Surrogate-model predictions

Calculations on the complex formed by a calcium dopant on a hafnium site and a tin dopant on a hafnium site (Ca_Hf–Sn_Hf) in HfO₂ (hafnium(IV) oxide) [No. 29] with surrogate HSE06 (remark: shallow levels aren't counted) yield a transition level ε(0/-2) measured from the VBM of 1.26 eV.